Approximate values from a learned model for known or invented materials:

Within ML-r²SCAN+rVV10, monoclinic SnUSe₄ (C2/m, No. 12) is found to have a bulk modulus K of 28.7 GPa. tetragonal CuLiI₂ (I-42d, No. 122) was studied in ML-r²SCAN, where its bulk modulus K equals 26.3 GPa. Within ML-r²SCAN, hexagonal Al₂₂Y₃La₃ (P6/mmm, No. 191) is found to have a bulk modulus K of 76 GPa. Within ML-r²SCAN, triclinic Nd₄SrSi₃O₁₃ (P-1, No. 2) is found to have a bulk modulus K of 122 GPa. monoclinic W₂GeGa₆ (C2, No. 5) was studied in ML-r²SCAN, where its bulk modulus K equals 142 GPa. Within ML-r²SCAN+rVV10, cubic CrCsSe (I-43d, No. 220) is found to have a bulk modulus K of 25.4 GPa. Th6Zr3B2O21 (P-1) was studied in ML-r²SCAN+rVV10, where its bulk modulus K equals 176 GPa. Sr2Bi12Se21 (R-3) was studied in ML-r²SCAN+rVV10, where its bulk modulus K equals 34.5 GPa. Within ML-PBEsol, hexagonal Y₄SeIn₃ (P-6m2, No. 187) is found to have a bulk modulus K of 64 GPa. Within ML-r²SCAN, RbSr2GdSn12O16 (P3) is found to have a bulk modulus K of 30.0 GPa. Within ML-r²SCAN+rVV10, RbNb6S8 (P-3) is found to have a bulk modulus K of 109 GPa. Within ML-r²SCAN+rVV10, monoclinic NbTa₂S₆ (Cm, No. 8) is found to have a bulk modulus K of 51.3 GPa.